Q: What does ML-LDA give for a (010) slab of Al₂TaMo₂N₆ (space group Cmcm)?
A: The surface formation energy is 2.28 J/m2.